Learned estimates of DFT results for real and hypothetical materials (not simulated directly).

When the (001) surface of PdGeS3 (space group C2/m) is calculated with ML-r2SCAN+rVV10, the surface energy γ is 0.14 J m⁻².
We ran ML-r2SCAN with HSE06 band edges on the barium vacancy (V_{Ba}) in monoclinic B5BaNaO9 (space group #14) (growth conditions most conducive to defect formation) (remark: further charges may be stable) and found that its energy of defect formation with the Fermi level at the gap centre is 0.77 eV.
We ran ML-r2SCAN with HSE06 band edges on N on O's site in Ca3La3Os2O12 (space group P1) (remark: further charges may be stable) and found that its (-/0) level relative to the valence band maximum is 0.77 eV.
When the P63/mmc molybdenum disulfide (0001)/Pnnm ruthenium diphosphide (010) interface is calculated with ML-r2SCAN+rVV10 with HSE06 band edges, the valence band lineup (MoS2 measured from RuP2) is 0.41 eV.
When orthorhombic Cd11Hg3 (space group #71) is calculated with ML-r2SCAN meta-GGA, the predicted band gap is 0.00 eV.
When a bilayer of Nb3SeCl7 is calculated with ML-r2SCAN+rVV10 (remark: this method failed a lab check), the work of separation W_sep is 0.240 J m⁻².
We ran ML-r2SCAN+rVV10 with HSE06 band edges on Pm-3m LuMg(111) on Cmce SrSiN2(010) (remark: this method failed a lab check) and found that its barrier height ΦBn is 1.44 eV.
When hexagonal Ba3BiF3Mo4O12Rb4Se (space group #187) is calculated with ML-HSE06 hybrid DFT, the predicted band gap is 1.63 eV.
When trigonal Mn3O9Sr4 (space group #150) is calculated with ML-r2SCAN+U, the predicted band gap is 1.88 eV.
When the Co impurity in Ti at T = 600 K is calculated with ML-r2SCAN meta-GGA, the grain-boundary segregation free energy ΔG_seg is -0.66 eV.
We ran ML-r2SCAN meta-GGA on a rhombohedral O6Sc3Tl(11-23) slab (space group #148) and found that its surface energy γ is 1.19 J m⁻².
We ran an ML model of a dielectric-dependent hybrid + spin-orbit coupling on the β-(InxGa1−x)2O3 (x = 0.25)/β-(AlxGa1−x)2O3 (x = 0.125) heterojunction grown on β-Ga2O3(−201) (remark: this method failed a lab check) and found that its valence band lineup (β-In0.5Ga1.5O3 measured from β-Al0.25Ga1.75O3) is 0.33 eV.
We ran ML-r2SCAN with HSE06 band edges on In on Y's site in YSbO4 (space group P21/c) (remark: further charges may be stable) and found that its (-/0) level relative to the valence band maximum is 4.34 eV.
When triclinic Ge7Nd4Ni24PdU28 (space group #2) is calculated with ML-r2SCAN meta-GGA, the shear modulus G is 43.3 GPa.
We ran ML-r2SCAN+U on a cubic Cs3F6Mo(110) slab (space group #225) (from the bulk band edges) and found that its E_vac − E_VBM is 4.01 eV.
When the tin disulfide monolayer/aluminum (111) interface is calculated with ML-r2SCAN+rVV10, the work of separation without relaxation is 6.66 J m⁻².